MgAs2Te4 [R-3m] was studied in ML-hybrid DFT (HSE06), where its optical permittivity ε_opt equals 22.4.
Within ML-DFT (r2SCAN), Al2GeTe [I-42d] is found to have an optical permittivity ε_opt of 10.1.